ML-r²SCAN gives ordered Ba<sub>0.5</sub>Sr<sub>1.5</sub>Sn<sub>4</sub>PtAu [Amm2] a fraction of incident sunlight absorbed by an opaque specimen of 44.7 %. ML-r²SCAN gives Zr4CuC2N [R-3m] a fraction of incident sunlight absorbed by an opaque specimen of 48.6 %. ML-r²SCAN gives Fe<sub>2</sub>Co<sub>3</sub>Sr [Cmmm] a fraction of incident sunlight absorbed by an opaque specimen of 41.9 %. ML-r²SCAN predicts that Co<sub>2</sub>NiGaSn<sub>2</sub> [Cmmm] has a fraction of incident sunlight absorbed by an opaque specimen of 47.1 %. ML-r²SCAN predicts that Y<sub>9</sub>Sb<sub>2</sub>As<sub>3</sub>P<sub>4</sub> [Pmn2<sub>1</sub>] has a fraction of incident sunlight absorbed by an opaque specimen of 62.7 %. ML-r²SCAN gives Ba<sub>2</sub>Ni<sub>4</sub>AcSb<sub>3</sub> [P-4m2] a fraction of incident sunlight absorbed by an opaque specimen of 53.3 %. ML-r²SCAN predicts that Zr<sub>4</sub>PtRu<sub>5</sub> [P4/mmm] has a fraction of incident sunlight absorbed by an opaque specimen of 43.3 %. ML-r²SCAN predicts that Cu<sub>6</sub>Ga<sub>5</sub> [Cm] has a fraction of incident sunlight absorbed by an opaque specimen of 23.7 %. ML-r²SCAN gives ordered SrPdIn<sub>0.5</sub>Al<sub>0.5</sub> [Ibam] a fraction of incident sunlight absorbed by an opaque specimen of 33.8 %. ML-r²SCAN gives BiSbPd<sub>6</sub> [Cm] a fraction of incident sunlight absorbed by an opaque specimen of 38.2 %. ML-r²SCAN gives W2P3 [C2/m] a fraction of incident sunlight absorbed by an opaque specimen of 51.9 %. ML-r²SCAN predicts that Nb<sub>2</sub>Co<sub>6</sub>N [Fm-3m] has a fraction of incident sunlight absorbed by an opaque specimen of 40.3 %.